Machine-learning estimates, not calculations

{"compound": "4H-SiC", "system": "Sn–B complex (Sn_Si–B_Si)", "method": "estimated HSE06", "binding energy Eb for B_Si^0 + Sn_Si^0 → (B_Si–Sn_Si)^0 (> 0 is attractive) [eV]": 0.24}
{"compound": "HfO2", "space_group": "Pca21", "system": "W on Hf's site next to Zr on Hf's site", "method": "ML-predicted HSE06", "binding energy Eb for W_Hf^0 + Zr_Hf^0 → (W_Hf–Zr_Hf)^0 (> 0 is attractive) [eV]": 0}
{"compound": "wurtzite AlN", "space_group": "P63mc", "system": "Co diffusing interstitially, charge state +2", "method": "ML-r2SCAN", "migration barrier [eV]": 1.63}
{"compound": "alpha-quartz SiO2", "system": "Zn–Be complex (Zn_Si–Be_Si)", "method": "ML-HSE06", "remark": "shallow levels aren't counted", "ε(-3/-4) − Ev [eV]": 4.71}
{"compound": "wurtzite GaN", "system": "Ca–C complex (Ca_Ga–C_Ga)", "method": "surrogate HSE06", "binding energy Eb for C_Ga^+1 + Ca_Ga^0 → (C_Ga–Ca_Ga)^+1 (> 0 is attractive) [eV]": 1.52}
{"compound": "monoclinic ZrO2", "space_group": "P21/c", "system": "Cu on Zr's site next to Si on O's site", "method": "ML-HSE06", "binding energy Eb for Fermi level at the conduction band minimum (> 0 is attractive) [eV]": 0.02}
{"compound": "α-Al2O3", "space_group": "R-3c", "system": "Cd on Al's site next to Ti on Al's site", "method": "surrogate HSE06", "binding energy Eb for Fermi level at the valence band maximum (> 0 is attractive) [eV]": -0.17}
{"compound": "bixbyite In2O3", "space_group": "Ia-3", "system": "S on O's site next to interstitial Cr", "method": "ML-HSE06", "binding energy Eb for neutral defects (> 0 is attractive) [eV]": 0.28}